{"compound": "YGa3Mo3O12F6", "space_group": "No. 4", "method": "ML-r²SCAN", "electronic dielectric constant": 3.46}